These calculated values have been blurred a little, so none is exact

monoclinic HfO2 (space group P21/c), F on O's site next to Nb on Hf's site
functional: approximate hybrid DFT (HSE06)
remark: some electrons of F_O–Nb_Hf(-3) may be the host's own
E_b (energy released on pairing) for (F_O–Nb_Hf)³⁻ formed from F_O¹⁻ + Nb_Hf¹⁻ + e⁻: 0.42 eV